{"formula": "I4/mcm CuAl2(101) on P63/mmc BN(0001), fit 2", "xc": "ML-r²SCAN+rVV10", "remark": "this method failed a lab check", "work of interfacial separation [J/m^2]": 0.3}
{"formula": "R-3m Bi2Te2S(0001) on F-43m InP(110)", "xc": "ML-r²SCAN+rVV10", "remark": "this method failed a lab check", "work of interfacial separation [J/m^2]": 0.3}
{"formula": "P6322 CaTa4O11(10-12) on P42/mnm TiO2(100)", "xc": "ML-r²SCAN+rVV10", "remark": "this method failed a lab check", "work of interfacial separation [J/m^2]": 1.3}
{"formula": "P-6m2 ZrTe(11-20) on Fm-3m CsH(100)", "xc": "ML-r²SCAN+rVV10", "remark": "this method failed a lab check", "work of interfacial separation [J/m^2]": 0.8}